# Surrogate-model predictions for possibly hypothetical materials (not calculations)

RbNa$_{3}$LiCa$_{2}$Lu$_{9}$O$_{18}$ [#8]
functional: ML-DFT (r2SCAN)
shear modulus: 53 GPa